CuGaCOCl4 [#2], sulfur-on-chlorine substitution (S_Cl); an ML model of the study of a defect (r²SCAN+rVV10, against HSE06's band edges, with one trapped carrier's self-interaction removed) (remark: further charges may be stable); energy of formation of the defect with the Fermi energy at the gap centre, in the growth limit that favours it 1.13 eV
Zn3BeO4 [#31], aluminum-on-beryllium substitution (Al_Be), in the growth environment that most promotes this defect; ML-r²SCAN with HSE06 band edges (remark: further charges may be stable); defect formation energy with E_F halfway between the VBM and CBM -0.88 eV
Ga2SiO5 [#62], native oxygen interstitial (O_i), in the growth environment that most promotes this defect; ML-r²SCAN with HSE06 band edges (remark: further charges may be stable); defect formation energy with E_F halfway between the VBM and CBM 3.33 eV
NbAuSn [#216], vacant gold site (Va_Au), in the growth environment that most promotes this defect; ML-r²SCAN with HSE06 band edges (remark: further charges may be stable); defect formation energy with E_F halfway between the VBM and CBM 1.83 eV
Sc2IF5 [Cmmm], interstitial Cu, in the growth that favours it most; ML-r²SCAN with HSE06 band edges (remark: further charges may be stable); defect formation energy with E_F halfway between the VBM and CBM 1.46 eV
Zn2SiO4 (zinc silicate) [#61], lithium-on-zinc substitution (Li_Zn); an ML model of the study of a defect (r²SCAN, against HSE06's band edges, with one trapped carrier's self-interaction removed) (remark: further charges may be stable); energy of formation of the defect with the Fermi energy at the gap centre, in the growth limit that favours it 0.84 eV
MgZnO2 [Pmn21], O on Zn's site, in the growth that favours it most; ML-r²SCAN+rVV10 with HSE06 band edges (remark: further charges may be stable); defect formation energy with E_F halfway between the VBM and CBM 4.61 eV
KTl(SH)2 [#87], hydrogen antisite on the potassium site (H_K), in the growth environment that most promotes this defect; ML-r²SCAN with HSE06 band edges (remark: further charges may be stable); defect formation energy with E_F halfway between the VBM and CBM 1.21 eV
Nb2Ir2GaSb [#122], promethium-on-antimony substitution (Pm_Sb), in the growth environment that most promotes this defect; ML-r²SCAN with HSE06 band edges (remark: further charges may be stable); defect formation energy with E_F halfway between the VBM and CBM 3.07 eV
Sr2TmNbO6 [Fm-3m], Hf on Tm's site, in the growth that favours it most; ML-r²SCAN with HSE06 band edges (remark: further charges may be stable); defect formation energy with E_F halfway between the VBM and CBM -1.87 eV
RbErS2 [P-1], N on S's site, in the growth that favours it most; ML-r²SCAN+rVV10 with HSE06 band edges (remark: further charges may be stable); defect formation energy with E_F halfway between the VBM and CBM 1.48 eV
Hf3SiO8 [#215], native oxygen interstitial (O_i), in the growth environment that most promotes this defect; ML-r²SCAN with HSE06 band edges (remark: further charges may be stable); defect formation energy with E_F halfway between the VBM and CBM 2.66 eV
majindeite (Mg2Mo3O8), promethium-on-molybdenum substitution (Pm_Mo), in the growth environment that most promotes this defect; ML-r²SCAN with HSE06 band edges (remark: further charges may be stable); defect formation energy with E_F halfway between the VBM and CBM 3.17 eV
ordered Ge0.25Si0.75 [#115], fluorine at an interstitial site (F_i), in the growth environment that most promotes this defect; ML-r²SCAN with HSE06 band edges (remark: further charges may be stable); defect formation energy with E_F halfway between the VBM and CBM 2.28 eV
Hf3ZrS8 [R3], interstitial H; an ML model of the study of a defect (r²SCAN, against HSE06's band edges) (remark: further charges may be stable); energy of formation of the defect with the Fermi energy at the gap centre, in the growth limit that favours it 0.76 eV
AuCu2TaSb2Se2 [Cmm2], interstitial In; an ML model of the study of a defect (r²SCAN, against HSE06's band edges) (remark: further charges may be stable); energy of formation of the defect with the Fermi energy at the gap centre, in the growth limit that favours it 2.43 eV